# ML estimates (not first-principles results)

compound & functional & remark & Young's modulus [GPa] \\
\hline
amorphous Si93Mg7 oxynitride with 50% N & ML-r2SCAN+rVV10 & a learned potential made the glass & 161 \\
melt-quenched amorphous 87TeO$_{2}$·13Ta$_{2}$O$_{5}$ & ML-r2SCAN+rVV10 & a learned potential made the glass & 55 \\
amorphous Fe76Y20Sr4 & ML-r2SCAN & a learned potential made the glass; the modulus is about 15% above a fully relaxed glass's & 77 \\
a-Ca$_{56}$Ti$_{32}$La$_{12}$ & ML-r2SCAN & a learned potential made the glass; the modulus is about 15% above a fully relaxed glass's & 23.1 \\
melt-quenched amorphous Mg$_{70}$B$_{7}$C$_{11}$H$_{12}$ (1.902 g/cm3) & ML-r2SCAN+rVV10 & a learned potential made the glass & 48.6 \\
melt-quenched amorphous 79Nb$_{2}$O$_{5}$·11.4Ta$_{2}$O$_{5}$·9.5TiO$_{2}$ & ML-r2SCAN+rVV10 & a learned potential made the glass & 69 \\
melt-quenched amorphous Fe$_{13}$Si$_{19}$B$_{9}$C$_{59}$ (2.224 g/cm3) & ML-r2SCAN+rVV10 & a learned potential made the glass & 187 \\
amorphous C66Th34 at 1.951 g/cm³ & ML-r2SCAN+rVV10 & a learned potential made the glass & 98 \\